Properties predicted by machine learning

Calculations on Ta5N3 [No. 71] with ML-DFT (PBEsol) yield a phonon-limited resistivity at 300 K of 26 μΩ cm.

Calculations on BaLa2Ir [No. 166] with ML-PBEsol with spin–orbit coupling yield a phonon-limited resistivity at 300 K of 58 μΩ cm.

Calculations on Ga2B3 [P1] with ML-DFT (PBEsol) yield a phonon-limited resistivity at 300 K of 12 μΩ cm.

With ML-DFT (r2SCAN), we obtain for Ti5FeRh4 [P4/mmm] a phonon-limited resistivity at 300 K of 29 μΩ cm.

With ML-PBEsol with spin–orbit coupling, we obtain for ZnIn2GeN4 [No. 160] a phonon-limited resistivity at 300 K of 56 μΩ cm.

With ML-PBEsol with spin–orbit coupling, we obtain for Ba2GeAs2 [Immm] a phonon-limited resistivity at 300 K of 81 μΩ cm.

Calculations on Y15Hf6N17 [No. 136] with ML-DFT (r2SCAN) yield a phonon-limited resistivity at 300 K of 42 μΩ cm.

Calculations on Rh2Si [No. 62] with ML-DFT (r2SCAN) yield a phonon-limited resistivity at 300 K of 54 μΩ cm.

With ML-PBEsol with spin–orbit coupling, we obtain for AuSn2 [No. 200] a phonon-limited resistivity at 300 K of 23 μΩ cm.

With ML-DFT (r2SCAN), we obtain for Y3Ag4Sn4 [No. 71] a phonon-limited resistivity at 300 K of 28 μΩ cm.

Calculations on LaAlSi2 [P-3m1] with ML-DFT (r2SCAN) yield a phonon-limited resistivity at 300 K of 28 μΩ cm.

With ML-DFT (r2SCAN), we obtain for YPdAl [Pnma] a phonon-limited resistivity at 300 K of 34 μΩ cm.

With ML-DFT (r2SCAN), we obtain for ThFeSi [I41md] a phonon-limited resistivity at 300 K of 101 μΩ cm.

Calculations on NbV8W3 [No. 156] with ML-PBEsol with spin–orbit coupling yield a phonon-limited resistivity at 300 K of 35 μΩ cm.

Calculations on ScAlFe8Au2 [No. 160] with ML-DFT (r2SCAN) yield a phonon-limited resistivity at 300 K of 33 μΩ cm.

With ML-DFT (r2SCAN), we obtain for YMn10Co6P2Pd2 [No. 139] a phonon-limited resistivity at 300 K of 62 μΩ cm.

Calculations on Pd8Ir [I4/mmm] with ML-DFT (PBEsol) yield a phonon-limited resistivity at 300 K of 11 μΩ cm.

With ML-DFT (r2SCAN), we obtain for Al2Ni3AsS3 [No. 198] a phonon-limited resistivity at 300 K of 72 μΩ cm.

With ML-PBEsol with spin–orbit coupling, we obtain for Rh2Ir [Immm] a phonon-limited resistivity at 300 K of 7 μΩ cm.

With ML-DFT (PBEsol), we obtain for Cu5Ag35Te3Au8Se21 [No. 2] a phonon-limited resistivity at 300 K of 96 μΩ cm.

Calculations on Bi2InSe4 [No. 166] with ML-PBEsol with spin–orbit coupling yield a phonon-limited resistivity at 300 K of 185 μΩ cm.

Calculations on Ce2Rh2Ga [No. 2] with ML-DFT (r2SCAN) yield a phonon-limited resistivity at 300 K of 175 μΩ cm.

With ML-DFT (r2SCAN), we obtain for Zr2TiAu [Ama2] a phonon-limited resistivity at 300 K of 75 μΩ cm.

With ML-DFT (r2SCAN), we obtain for CrPd9Zn2 [P4/mmm] a phonon-limited resistivity at 300 K of 39 μΩ cm.